ML-r2SCAN with HSE06 band edges predicts that the N self-interstitial in beryllium silicon nitride (Pna21, #33) (in the growth that favours it most) (remark: further charges may be stable) has a formation energy at the VBM for charge state 0 of 6.73 eV. ML-r2SCAN with HSE06 band edges predicts that Al on Zn's site in BeZnGe2As4 (I-4) (in the growth that favours it most) (remark: further charges may be stable) has a formation energy at the VBM for charge state 0 of 1.02 eV.